# Approximate values from a learned model for materials that may not exist

We ran ML-HSE on NaTmO2 (P-1) and found that its electronic dielectric constant is 3.23.
When KNaTiF6 (P312) is calculated with ML-HSE, the electronic dielectric constant is 1.91.
We ran ML-HSE on Zn2VN3 (Cmc2_1) and found that its electronic dielectric constant is 7.22.
We ran ML-HSE on MgPbF4 (C2) and found that its electronic dielectric constant is 2.65.